Estimates, from a fitted model

Columns: ML-estimated linear expansion coefficient [10⁻⁶ K⁻¹]; ML-estimated volume per atom [Å³]
NbTe (P6_3/mmc, hexagonal) | 10.0 21
BrCl5 | 47.2 29
P63/mmc Ti3OsGe2 | 9.7 15.5
NbSiO4 | 5.2 10.7
Cu6SiGaRu4 | 12.0 12.5
I-42d MgFeO2 | 10.7 10.1
Mn2KO4 | 14.7 12.9
SnNiCoMg2O6 | 10.4 10.6
C13N2 | 8.3 9.0
Ti0.75Rh0.25ZrF6.5 | 6.1 15.5
Hf0.7Ni0.3C0.98 (Fm-3m, cubic) | 7.5 11.3
W4Gd2O15 | 4.8 15.0
Mn3In4 | 20.5 19.3
Se0.25S0.75ClO | 31.8 22
SrK0.85Cs0.15F2.8O0.1 | 23.9 18.9
Sc0.98Yb0.02BO3 | 4.6 10.1
Eu2Ge2O7 | 5.8 13.5
Cr6CaLiPSe13 | 11.8 21
Al1.99Zn0.01SiO5 | 7.6 10.1
Ti3Si0.6Ge0.4C2 | 9.3 12.1
Ni3N2 | 12.2 9.2
Tm2BeS4 | 8.6 21
ScPb3 | 20.5 27
Ti0.01Be0.99 | 10.2 8.2
Tl5CuLa | 20.8 26
Ga1.32Fe0.68O3 | 8.7 10.4
Fe0.92Mn0.08 | 12.1 12.0
MnDy2O4 | 7.7 13.9
Mg0.17Fe0.83O (Fm-3m, cubic) | 11.7 10.1
Ti2Mg6Si5 | 13.2 18.1
C2/m KNdTeO3 | 17.3 18.7
In0.9Ge0.1 | 28.4 25